1. Cu15Ag6MoW3 [C2/m]: ML-DFT-r2SCAN plasma frequency 3.81 eV
2. V3Si/c-BN(001) interface: ML-r2SCAN with HSE06 band edges (remark: this method failed a lab check) n-SBH 3.18 eV
3. BaHf0.75Ti0.25O3/SrZr0.75Hf0.25O3, (001) orientation, at the in-plane lattice constant of SrHf0.5Ge0.5O3: an ML model of a dielectric-dependent hybrid + SOC (remark: this method failed a lab check) band offset CBM(SrZr0.75Hf0.25O3) − CBM(BaHf0.75Ti0.25O3) 1.24 eV
4. Nb2Al12Ga9Pt9 [I-43m]: ML-DFT-r2SCAN estimated VBM–CBM gap 0.00 eV
5. HfRuAl [F-43m], Al and Hf on each other's sites, charge: 0: ML-DFT-r2SCAN antisite pair formation energy (nearby sites) 0.49 eV
6. SrGe/CdTe(001) interface: ML-DFT-r2SCAN energy per unit interface area -0.99 J m-2
7. Cs2RbPuPSeS6 [P1]: ML-DFT-r2SCAN average lattice thermal conductivity κL at 300 K without isotope scattering (Boltzmann transport equation, r2SCAN) 0.36 W m-1 K-1
8. Rb2LiAgTe2 [P213]: ML-DFT-r2SCAN B0 19.0 GPa
9. Sr2Ni2In [C2/c]: ML-DFT-r2SCAN shear modulus 22.7 GPa
10. calcium disulfide [Immm]: ML-r2SCAN+rVV10 mh 0.61 m₀
11. Mg4TeSe3 [R3m], (11-20) face: ML-r2SCAN+rVV10 surface energy γ 0.53 J m-2
12. Pb3Mg3MoO6(AuO4)2 [P321]: ML-DFT-r2SCAN ε_inf 4.96
13. BaHf0.25Zr0.75O3/SrHfO3, (001) orientation, at the in-plane lattice constant of PbSnO3: an ML model of a dielectric-dependent hybrid + SOC (remark: this method failed a lab check) band offset CBM(SrHfO3) − CBM(BaHf0.25Zr0.75O3) 1.01 eV
14. Ru11TcO47Br [P1]: ML-DFT-HSE06 estimated VBM–CBM gap 2.74 eV
15. Ba2AgGaS4 [P21/c], antisite S on the Ba sublattice (SBa): ML-DD-RSH-CAM (remark: further charges may be stable) (1+/0) donor level above the valence band 0.58 eV
16. Pd2PtS [Pmma]: ML-DFT-r2SCAN plasma frequency 2.82 eV
17. Li6Na4Cd2In7AsSe4S16 [I-4]: ML-r2SCAN+rVV10 shear modulus 12.8 GPa
18. CuAl(001) [C2/m]/LaZn5(11-21) [P6/mmm] interface: ML-r2SCAN+rVV10 (remark: this method failed a lab check) work of separation per unit area 2.65 J m-2
19. CsNdSe2 [P63/mmc]: ML-DFT-HSE06 (remark: 4f levels left out) estimated VBM–CBM gap 2.64 eV
20. RbPd2S3 [R-3m], S-site vacancy (VS): ML-r2SCAN with HSE06 band edges (remark: further charges may be stable) (0/1-) acceptor level above the valence band 1.71 eV
21. Si0.97Hf0.03O0.96N0.69 glass: ML-r2SCAN+rVV10 (remark: a learned potential made the glass) modulus of elasticity 144 GPa
22. TiSn3O8 [P2/m]: ML-r2SCAN, quasi-harmonic to first order average linear CTE at 300 K (r2SCAN) 4.3 10⁻⁶/K
23. KInH4 [Pnma], (100) face, from the bulk band edges: ML-DFT-r2SCAN ionization potential 6.26 eV
24. Ca2Au5Zn4 [Pc], (010) face: ML-DFT-r2SCAN WF 3.89 eV